Surrogate-model predictions for materials that may not exist

Task: estimate the ML-r²SCAN result for trigonal La₁₁Y₅O₂₄ (space group P3₁).
Answer: hole effective mass mh* 6.2 m₀

Task: estimate the ML-r²SCAN+rVV10 result for KBr(100) (Fm-3m) grown on BaSnO₃(110) (Pm-3m) (remark: this method failed a lab check).
Answer: work of interfacial separation 0.48 J m⁻²

Task: estimate the ML-r²SCAN result for Rh in Cu at 550 K.
Answer: GB segregation free energy -0.13 eV

Q: What does ML-LDA give for orthorhombic PdPb₂Ge (space group Cmcm)?
A: The predicted band gap is 0.00 eV.

Task: estimate the ML model of a dielectric-dependent hybrid+SOC result for a LaAlₓSc₁₋ₓO₃ (x = 0.75)/LaGaO₃ heterostructure, (001) orientation, at the in-plane lattice constant of NdGaO₃ (remark: this method failed a lab check).
Answer: valence-band edge of LaAl₀.₇₅Sc₀.₂₅O₃ above that of LaGaO₃ 0.09 eV

Task: estimate the ML-r²SCAN+rVV10 with HSE06 band edges result for Fm-3m ZrO2(111) on I4/mmm Ba2HfS4(001).
Answer: valence-band edge of ZrO₂ above that of Ba₂HfS₄ -1.72 eV

Q: What does ML-r²SCAN+rVV10 give for Au(110) (Fm-3m) grown on WSe₂(0001) (P6₃/mmc), coincidence cell 2 (remark: this method failed a lab check)?
A: The work of interfacial separation is 0.73 J m⁻².

Q: What does ML-r²SCAN give for monoclinic CsLiCd₃O₄ (space group Cm)?
A: The electronic dielectric constant is 4.49.